These calculated values have been blurred a little, so none is exact

4H-SiC (P63mc), C on Si's site next to Ti on Si's site by approximate DFT-HSE06 → association energy (positive = bound) for C_Si⁰ + Ti_Si⁻ ⇌ (C_Si–Ti_Si)⁻ 0.21 eV
monoclinic hafnia, Al_Hf–Zr_Hf by approximate DFT-HSE06 (remark: the host may rearrange around Al_Hf–Zr_Hf(+1)) → trap level E_t − E_v (+/0) 0.36 eV